# Properties predicted by machine learning for known or invented materials (not simulated directly)

Li on Mg's site in MgCdSe2 (P-4m2) was studied in ML-r²SCAN+rVV10 with HSE06 band edges (remark: further charges may be stable), where its (1−/0) thermodynamic transition level above the valence band edge equals 0.56 eV.
Within ML-DD-RSH-CAM with spin-orbit coupling, LiIn2AsTe2 (P-4m2, no. 115) is found to have a predicted energy band gap of 1.32 eV.
Cu5Al5GeO12 (P2/m, no. 10) was studied in ML-r2SCAN, where its effective mass of holes equals 3.5 mₑ.
Within ML-r²SCAN+U, Cs2K4Nb8V4O27 (C2/c, no. 15) is found to have a predicted energy band gap of 0.73 eV.